Estimated by a model fitted to DFT

| crystal | symmetry | system | method | remark | result |
|---|---|---|---|---|---|
| beta-Si3N4 | P63/m | As on Si's site next to O on N's site | surrogate HSE06 | shallow levels aren't counted | (2+/0) transition level above the valence band 1.63 eV |
| anatase (titania) | - | La_Ti–Nb_Ti | estimated HSE06 | - | pairing energy for Fermi energy at the conduction band edge (energy cost of separating the pair) 0.04 eV |
| α-quartz SiO2 | P3221 | Zn on Si's site next to interstitial Na | surrogate HSE06 | shallow levels aren't counted | (+/0) donor level below the conduction band 7.01 eV |
| ferroelectric orthorhombic hafnium dioxide | - | Be_Hf–Te_O | ML-predicted HSE06 | - | pairing energy for Be_Hf⁰ + Te_O²⁺ → (Be_Hf–Te_O)²⁺ (energy cost of separating the pair) 4.86 eV |
| cubic diamond (carbon) | - | As_C–Cr_i | ML-estimated HSE06 | - | pairing energy for Fermi energy at the valence band edge (energy cost of separating the pair) -1.64 eV |
| 2H-molybdenum(IV) sulfide | #194 | Ba_Mo–C_S | surrogate HSE06 | - | pairing energy for Ba_Mo⁻ + C_S⁰ → (Ba_Mo–C_S)⁻ (energy cost of separating the pair) 1.28 eV |
| 4H-silicon carbide | - | In_C–N_C | surrogate HSE06 | - | pairing energy for Fermi energy at mid-gap (energy cost of separating the pair) 0.82 eV |
| wurtzite gallium(III) nitride | - | Al_Ga–Fe_i | ML-predicted HSE06 | - | pairing energy for Fermi energy at mid-gap (energy cost of separating the pair) 0 eV |
| CuAu-I ordered InGaAs2 | - | Mg_Ga–In_i, alloy with ordered site occupancy | ML-HSE06 | shallow levels aren't counted | (2+/0) transition level above the valence band 0.62 eV |
| wurtzite aluminum nitride | #186 | Ga_Al–La_Al | surrogate HSE06 | - | pairing energy for Ga_Al⁰ + La_Al²⁺ → (Ga_Al–La_Al)²⁺ (energy cost of separating the pair) 0.05 eV |
| silicon-I | - | Ag_Si–Cu_i | ML-HSE06 | - | pairing energy for Fermi energy at the valence band edge (energy cost of separating the pair) 0.45 eV |
| c-indium sesquioxide | - | Mn_i–N_i | estimated HSE06 | - | pairing energy for Mn_i²⁺ + N_i⁰ → (Mn_i–N_i)²⁺ (energy cost of separating the pair) 1.53 eV |
| cubic yttrium(III) oxide | #206 | B_Y–Cl_O | ML-estimated HSE06 | shallow levels aren't counted | (4+/3+) transition level above the valence band 0.23 eV |
| monoclinic zirconium oxide | - | Ca_Zr–Na_Zr | estimated HSE06 | - | pairing energy for Ca_Zr⁰ + Na_Zr⁻ → (Ca_Zr–Na_Zr)⁻ (energy cost of separating the pair) 1.04 eV |
| monoclinic gallia | - | Ba_Ga–F_O | ML-predicted HSE06 | shallow levels aren't counted | (+/0) donor level above the valence band 0.91 eV |
| zircon-type ZrSiO4 | - | In_Si–Na_Si | ML-HSE06 | - | pairing energy for In_Si⁻ + Na_Si⁰ → (In_Si–Na_Si)⁻ (energy cost of separating the pair) 0.34 eV |
| diamond-cubic germanium | #227 | Fe_Ge–Te_Ge | ML-HSE06 | - | pairing energy for Fe_Ge⁰ + Te_Ge²⁺ → (Fe_Ge–Te_Ge)²⁺ (energy cost of separating the pair) 0.36 eV |
| cubic zinc(II) sulfide | - | Hf_Zn–Cu_i | estimated HSE06 | - | pairing energy for Hf_Zn²⁺ + Cu_i⁺ → (Hf_Zn–Cu_i)³⁺ (energy cost of separating the pair) -0.68 eV |
| fluorite-type cobalt disilicide | - | zirconium–vacancy pair moving on the silicon sublattice | surrogate r²SCAN | - | migration barrier 2.03 eV |
| alpha-aluminium oxide | - | Be_Al–Nb_Al | surrogate HSE06 | shallow levels aren't counted | (+/0) donor level above the valence band 4.29 eV |
| ordered zinc-blende SiGe | - | migration of the yttrium interstitial, q = +1 | ML-HSE06 | - | migration barrier 1.86 eV |
| rutile germanium oxide | #136 | Cl_O–Cr_i | ML-estimated HSE06 | shallow levels aren't counted | (2+/+) double donor level above the valence band 2.75 eV |
| rutile stannic oxide | - | C_O–Li_i | ML-HSE06 | - | pairing energy for C_O⁴⁺ + Li_i⁺ → (C_O–Li_i)⁵⁺ (energy cost of separating the pair) -1.17 eV |
| zinc-blende gallium(III) phosphide | - | fluorine–vacancy pair moving on the phosphorus sublattice, q = +1 | ML-r²SCAN | - | migration barrier 2.62 eV |